Estimated by a model fitted to DFT

{"formula": "monoclinic HfO2", "case": "one N atom in place of a host O atom in the first coordination shell of a single N atom replacing O", "xc": "ML-predicted HSE06", "pair binding energy (N_O(-1) + N_O(-1) → N_O–N_O(-2)) [eV]": -0.29}